ML-r²SCAN predicts that MgNiSn4 (P4/mmm) has a lowest principal unscreened plasma frequency of 5.5 eV.

ML-r²SCAN predicts that V10Fe4PdRuC4 (Cmm2) has a lowest principal unscreened plasma frequency of 1.6 eV.

ML-r²SCAN gives ScTaSnC (Cmmm) a lowest principal unscreened plasma frequency of 2.9 eV.

ML-r²SCAN predicts that Sc5Ga5Al2 (C2/m) has a lowest principal unscreened plasma frequency of 2.6 eV.

ML-r²SCAN gives Ag5Al3 (Fmm2) a lowest principal unscreened plasma frequency of 6.7 eV.

ML-r2SCAN+rVV10 gives Y2MgAg (R3m) a lowest principal unscreened plasma frequency of 2.9 eV.

ML-r²SCAN predicts that Ta4V3WSi16 (P222) has a lowest principal unscreened plasma frequency of 2.0 eV.

ML-r²SCAN gives Ir3AuSi (R-3m) a lowest principal unscreened plasma frequency of 3.8 eV.

ML-r²SCAN predicts that Ba3Sr12Ca (P4/mmm) has a lowest principal unscreened plasma frequency of 1.8 eV.

ML-r²SCAN predicts that Nb12B3Mn (P6222) has a lowest principal unscreened plasma frequency of 2.4 eV.

ML-r²SCAN predicts that Sc4As3Ca (I212121) has a lowest principal unscreened plasma frequency of 1.5 eV.

ML-r²SCAN gives Nb2VRh (P4/mmm) a lowest principal unscreened plasma frequency of 4.3 eV.

ML-r²SCAN gives Mg2Ni6C (I4/mmm) a lowest principal unscreened plasma frequency of 1.9 eV.

ML-r²SCAN gives Sr2Au6ZnOs (C2/m) a lowest principal unscreened plasma frequency of 2.6 eV.

ML-r²SCAN gives La5Fe2P (I4/mcm) a lowest principal unscreened plasma frequency of 1.8 eV.

ML-r²SCAN predicts that Zr4AgBa3 (P4mm) has a lowest principal unscreened plasma frequency of 1.2 eV.

ML-r²SCAN predicts that BaAu2In2 (I4/mmm) has a lowest principal unscreened plasma frequency of 4.4 eV.

ML-r²SCAN gives Pt12ZnSn3 (P4/mmm) a lowest principal unscreened plasma frequency of 1.9 eV.

ML-r²SCAN predicts that DyMgSn (I4/mmm) has a lowest principal unscreened plasma frequency of 2.2 eV.

ML-r²SCAN predicts that Li4Pd3Ga (Immm) has a lowest principal unscreened plasma frequency of 4.7 eV.

ML-r²SCAN predicts that Mn4NiPt5 (Pmmm) has a lowest principal unscreened plasma frequency of 2.9 eV.

ML-r²SCAN predicts that ScHf2Rh5 (Pbam) has a lowest principal unscreened plasma frequency of 2.8 eV.

ML-r²SCAN predicts that LaPdRhIn5 (Imm2) has a lowest principal unscreened plasma frequency of 3.8 eV.

ML-r²SCAN gives BaPdGa3 (I4mm) a lowest principal unscreened plasma frequency of 4.3 eV.